a-Pd₀.₇₅W₀.₂₂H₀.₀₃ (2.608 g/cc) by ML-r²SCAN+rVV10 (remark: a learned potential made the glass) -> mean bond length 2.289 Å
a-Ba₀.₈₃Si₀.₁₇O₁.₁₇ by ML-r²SCAN+rVV10 (remark: a learned potential made the glass) -> mean bond length 2.596 Å
Zr₀.₆₄Ni₀.₂₃Si₀.₁₃ metallic glass by ML-r2SCAN (remark: a learned potential made the glass) -> mean bond length 2.996 Å
a-Hf₀.₆₅Ba₀.₂₂Si₀.₀₇Ta₀.₀₆O₁.₈₁ by ML-r²SCAN+rVV10 (remark: a learned potential made the glass) -> mean bond length 2.266 Å
a-Nb₀.₅₈Zr₀.₄₂O₂.₂₉ by ML-r²SCAN+rVV10 (remark: a learned potential made the glass) -> mean bond length 2.044 Å
a-W₀.₆₄B₀.₂₁Zn₀.₁₅O₂.₃₈ by ML-r²SCAN+rVV10 (remark: a learned potential made the glass) -> mean bond length 1.804 Å
amorphous In80Sr20 oxide by ML-r²SCAN+rVV10 (remark: a learned potential made the glass) -> mean bond length 2.243 Å
amorphous zirconium aluminum oxynitride (Al/(Zr+Al) = 0.14, N/(N+O) = 0.08) by ML-r²SCAN+rVV10 (remark: a learned potential made the glass) -> mean bond length 2.106 Å
amorphous As34Sb24S23Se19 by ML-r²SCAN+rVV10 (remark: a learned potential made the glass) -> mean bond length 2.516 Å
a-Si₀.₄₅Te₀.₂₄Ag₀.₁₈Se₀.₁₃ by ML-r²SCAN+rVV10 (remark: a learned potential made the glass) -> mean bond length 2.574 Å
amorphous In53Se30S17 by ML-r²SCAN+rVV10 (remark: a learned potential made the glass) -> mean bond length 2.682 Å
a-Ni₀.₄₃H₀.₂₄P₀.₂₂O₀.₁₁ (2.206 g/cc) by ML-r²SCAN+rVV10 (remark: a learned potential made the glass) -> mean bond length 2.037 Å
amorphous Nb87Y13 oxide by ML-r²SCAN+rVV10 (remark: a learned potential made the glass) -> mean bond length 2.014 Å
amorphous H88Si12 by ML-r2SCAN (remark: a learned potential made the glass) -> mean bond length 1.987 Å
amorphous aluminum oxynitride (N/(N+O) = 0.68) by ML-r²SCAN+rVV10 (remark: a learned potential made the glass) -> mean bond length 1.868 Å
a-Te₀.₆Si₀.₂₇S₀.₁₃ by ML-r²SCAN+rVV10 (remark: a learned potential made the glass) -> mean bond length 2.497 Å
amorphous hafnium scandium silicon aluminum oxynitride (Sc/(Hf+Sc+Si+Al) = 0.26, Si/(Hf+Sc+Si+Al) = 0.15, Al/(Hf+Sc+Si+Al) = 0.04, N/(N+O) = 0.11) by ML-r²SCAN+rVV10 (remark: a learned potential made the glass) -> mean bond length 2.056 Å
amorphous magnesium scandium silicon zirconium oxynitride (Sc/(Mg+Sc+Si+Zr) = 0.27, Si/(Mg+Sc+Si+Zr) = 0.07, Zr/(Mg+Sc+Si+Zr) = 0.03, N/(N+O) = 0.31) by ML-r²SCAN+rVV10 (remark: a learned potential made the glass) -> mean bond length 2.069 Å
amorphous Si52Y40Zr8 oxide by ML-r²SCAN+rVV10 (remark: a learned potential made the glass) -> mean bond length 2.023 Å
a-Se₀.₄₃Si₀.₃₁Ge₀.₁₈S₀.₀₈ by ML-r²SCAN+rVV10 (remark: a learned potential made the glass) -> mean bond length 2.351 Å
amorphous Ta20Si50W30 by ML-r2SCAN (remark: a learned potential made the glass) -> mean bond length 2.742 Å
amorphous yttrium silicon oxynitride (Si/(Y+Si) = 0.08, N/(N+O) = 0.22) by ML-r²SCAN+rVV10 (remark: a learned potential made the glass) -> mean bond length 2.268 Å
a-Si₀.₅₈B₀.₂₅P₀.₁₇O₁.₉₆ by ML-r²SCAN+rVV10 (remark: a learned potential made the glass) -> mean bond length 1.550 Å
a-P₀.₅₁As₀.₂₇Ga₀.₂₂ by ML-r²SCAN+rVV10 (remark: a learned potential made the glass) -> mean bond length 2.367 Å